Surrogate-model predictions

Calculations on the interstitial Te atom carrying total charge +2 in HfO2 (space group Pca21) (polar orthorhombic) with estimated r2SCAN yield a migration barrier of 1.6 eV.